According to ML-r2SCAN+rVV10, GaAlSe$_{3}$ (Cmc2$_{1}$) has an elastic constant C$_{66}$ of 12.3 GPa. According to ML-DFT (r2SCAN), CoPt$_{6}$Cu (Fm$\bar{3}$m) has a slope of ln(magnetic moment) vs. ln(volume) of 0.55. According to ML-r2SCAN+rVV10, Cd(0001)/ZrSiO$_{4}$(101) (zircon type) has an interfacial spacing d of 2.59 angstrom. At the ML-DFT (r2SCAN) level, CoPd (P2$_{1}$3) shows a width of the largest phonon bandgap of 5 cm-1. According to ML-r2SCAN shifted to the HSE06 gap, Ta$_{2}$Te$_{4}$O$_{13}$ (Pc) has a threshold energy for direct absorption of 10 per micrometer of 4.81 eV. According to ML-DFT (r2SCAN), MnHfSb2 (I41/amd) has a transverse speed of sound of 2.19 km/s. At the ML-r2SCAN+rVV10 with HSE06 band edges level, a cubic RuAl(111)/orthorhombic AlGaN$_{2}$(100) [wurtzite (11-20)] stack (remark: this method failed a lab check) shows a p-type SBH of 2.29 eV. According to ML-r2SCAN and HSE06, LiP$_{3}$S$_{9}$ (Pmma) has a RI of 2.09.